| Compound | Functional | Remark | Young's modulus E [GPa] |
|---|---|---|---|
| a-(SnO2)0.611(In2O3)0.257(Al2O3)0.132 | ML-r2SCAN+rVV10 | a learned potential made the glass | 124 |